1. hafnium manganese mercury oxide (HfMnHgO₄) (space group P2₁/c, no. 14), for T = 300 K: ML-r2SCAN+U isotopically pure lattice thermal conductivity 3.6 W/(m K)
2. gallium telluride (GaTe) (space group P6₃/mmc, no. 194): ML-r2SCAN+rVV10 mean lattice thermal conductivity with one isotope of each element at 300 K by the Boltzmann equation in r2SCAN 12.8 W/(m K)
3. bismuth gallium nitride (BiGa₃N₄) (space group Pmn2₁, no. 31): ML-r2SCAN mean lattice thermal conductivity with one isotope of each element at 300 K by the Boltzmann equation in r2SCAN 17.4 W/(m K)
4. AgCuMgSnTe₄ (space group I4̄, no. 82), for T = 300 K: ML-r2SCAN+rVV10 isotopically pure lattice thermal conductivity 2.40 W/(m K)
5. Rb₂TeF₄ (space group P2, no. 3), for T = 300 K: ML-r2SCAN isotopically pure lattice thermal conductivity 0.54 W/(m K)
6. BaGeSe2 (space group P63/mmc): ML-r2SCAN+rVV10 mean lattice thermal conductivity with one isotope of each element at 300 K by the Boltzmann equation in r2SCAN 0.98 W/(m K)
7. NiCoMoO4 (space group R-3m), at 300 K: ML-r2SCAN+U isotopically pure lattice thermal conductivity 21.1 W/(m K)
8. HfSiSe₄ (space group Cmc2₁, no. 36): ML-r2SCAN+rVV10 mean lattice thermal conductivity with one isotope of each element at 300 K by the Boltzmann equation in r2SCAN 6.6 W/(m K)
9. Nb3CrBr7 (space group Cm), at 300 K: ML-r2SCAN+rVV10 isotopically pure lattice thermal conductivity 3.16 W/(m K)
10. potassium rubidium platinum chloride (K₂Rb₃PtCl₁₃) (space group P4/mmm, no. 123), for T = 300 K: ML-r2SCAN+rVV10 isotopically pure lattice thermal conductivity 0.41 W/(m K)
11. Ba₁₀Bi₇Sb₃O₃₀ (space group P1̄, no. 2), for T = 300 K: ML-r2SCAN isotopically pure lattice thermal conductivity 1.13 W/(m K)
12. cesium tin sulfide (Cs₂SnS₄) (space group Pnma, no. 62): ML-r2SCAN+rVV10 mean lattice thermal conductivity with one isotope of each element at 300 K by the Boltzmann equation in r2SCAN 0.52 W/(m K)
13. Hf₂Ti₂Ge₄Mo₂O₂₃ (space group P3̄m1, no. 164), for T = 300 K: ML-r2SCAN+U isotopically pure lattice thermal conductivity 3.8 W/(m K)
14. SnIBrO₇ (space group C2/m, no. 12), for T = 300 K: ML-r2SCAN+rVV10 isotopically pure lattice thermal conductivity 2.32 W/(m K)
15. C5H6IN3O2 (space group P212121), temperature: 300: ML-r2SCAN mean lattice thermal conductivity with one isotope of each element at 300 K by the Boltzmann equation in r2SCAN 1.00 W/(m K)
16. Sr2Ni4Se3S3 (space group P21/c), at 300 K: ML-r2SCAN+rVV10 isotopically pure lattice thermal conductivity 1.20 W/(m K)
17. RbSr₄Zr₂Se₅S₅ (space group P1̄, no. 2), for T = 300 K: ML-r2SCAN+rVV10 isotopically pure lattice thermal conductivity 1.28 W/(m K)
18. KAcN₂H₂ (space group Cm, no. 8), for T = 300 K: ML-r2SCAN isotopically pure lattice thermal conductivity 3.08 W/(m K)
19. Y₂Bi₄O₈Te (space group P4/mmm, no. 123), for T = 300 K: ML-r2SCAN isotopically pure lattice thermal conductivity 3.5 W/(m K)
20. calcium zinc selenide (CaZn₂Se₃) (space group Cc, no. 9): ML-r2SCAN mean lattice thermal conductivity with one isotope of each element at 300 K by the Boltzmann equation in r2SCAN 1.81 W/(m K)
21. Tl₂Bi₄H₅O₆F (space group Amm2, no. 38): ML-r2SCAN+rVV10 mean lattice thermal conductivity with one isotope of each element at 300 K by the Boltzmann equation in r2SCAN 1.42 W/(m K)
22. intermetallic Cs₆LiTl₅Sn₇ (space group P3, no. 143), temperature: 300: ML-r2SCAN mean lattice thermal conductivity with one isotope of each element at 300 K by the Boltzmann equation in r2SCAN 0.240 W/(m K)
23. Cu3Sn2Si3P6 (space group I-43m), temperature: 300: ML-r2SCAN+rVV10 mean lattice thermal conductivity with one isotope of each element at 300 K by the Boltzmann equation in r2SCAN 1.20 W/(m K)
24. Si₃N₄ (space group P6₃/m, no. 176), for T = 300 K: ML-r2SCAN isotopically pure lattice thermal conductivity 194 W/(m K)